Machine-learning estimates (not calculations)

* monoclinic WAs2Te2O10 [C2/c, monoclinic]: ML-r2SCAN+rVV10 bulk modulus B 35 GPa